Estimated by a model fitted to DFT

hexagonal Sm (0001) on top of cubic TmAu (111); surrogate r²SCAN+rVV10; interface separation energy: 2.3 J/m²
cubic ErSb (100) on top of cubic AlAs (110); surrogate r²SCAN+rVV10 (remark: this method failed a lab check: work of separation); interface separation energy: 0.7 J/m²